Q: What does ML-r2SCAN+rVV10 give for triclinic Ca3Nd10NiBi6P2 in P-1?
A: The Poisson's coefficient ν is 0.258.